# Machine-learning estimates

At the ML-PBEsol with spin–orbit coupling level, CaAu5 (space group P6/mmm) shows a resistivity ρ at 300 K of 13 micro-ohm cm. At the ML-r2SCAN level, FrY3Pt5Au5 (space group Amm2) shows a resistivity ρ at 300 K of 20 micro-ohm cm.